Predictions of a model fitted to DFT for known or invented materials.

We ran ML-DFT (r2SCAN) on Sc12Zn2GaPd6Pt3 [Cmmm] and found that its formation energy is -0.92 eV/atom.
We ran ML-r²SCAN+rVV10 on Re(0001) on TiSi(210) (FeB structure) (remark: this method failed a lab check) and found that its work of separation is 4.21 J/m².
We ran ML-DFT (r2SCAN) on ScIrS3 [P-1] and found that its bulk modulus is 96 GPa.
We ran ML-r²SCAN+rVV10 on amorphous Mg49In29Se22 oxide (remark: a learned potential made the glass) and found that its Young's modulus is 99 GPa.
When Nb4MoSe10 [R3m] is calculated with ML-hybrid DFT (HSE06), the estimated band gap is 0.00 eV.
When BaNiGe3IrRh4 [Cm] is calculated with ML-DFT (r2SCAN), the bulk modulus is 123 GPa.
When TiAl3 on Si(110), with segregated Mo is calculated with ML-r²SCAN with HSE06 band edges (remark: this method failed a lab check), the electron barrier is 0.41 eV.
When one chromium and one vanadium atom with their lattice sites swapped in V10CrP6S2O4 [C2/m] (charge: 0) is calculated with ML-DFT (r2SCAN), the energy to exchange two nearby atoms is 0.42 eV.
When the (21-31) facet of phenacite-type zinc germanate (from the bulk band edges) is calculated with ML-hybrid DFT (HSE06), the ionization energy is 8.41 eV.
When Ni(111) on SiC(110) (zinc blende structure) is calculated with ML-r²SCAN+rVV10 (remark: this method failed a lab check), the work of separation is 3.73 J/m².
When amorphous ZnO–MgO–Al2O3–Ga2O3 (57.6 mol% ZnO, 29.4 mol% MgO, 7.3 mol% Al2O3, 5.6 mol% Ga2O3) is calculated with ML-r²SCAN+rVV10 (remark: a learned potential made the glass), the density is 4.47 g/cm³.
We ran ML-r²SCAN+rVV10 with HSE06 band edges on a hexagonal Co (0001)/SrHBr (001) stack (remark: this method failed a lab check) and found that its electron barrier is 1.73 eV.